Approximate values from a learned model for materials that may not exist (not calculations)

With ML-r2SCAN+rVV10 with HSE06 band edges, we obtain for single-layer MoSi$_{2}$N$_{4}$ supported on TaC(100) (remark: this method failed a lab check) a Schottky barrier height for electrons of 0.01 eV.
With ML-r2SCAN+rVV10, we obtain for yttrium orthotantalate in I4$_{1}$/amd, No. 141 a formation energy per atom of -3.53 eV atom⁻¹.